Learned estimates of DFT results for real and hypothetical materials.

Formula	Functional	Remark	Work of separation [J/m²]
CuTe2Se bilayer	ML-r2SCAN+rVV10	this method failed a lab check	0.440
NbPd2S2 bilayer	ML-r2SCAN+rVV10	this method failed a lab check	0.427
bilayer BiSbTe3	ML-r2SCAN+rVV10	this method failed a lab check	0.308
CrCu2Se4 bilayer	ML-r2SCAN+rVV10	this method failed a lab check	0.354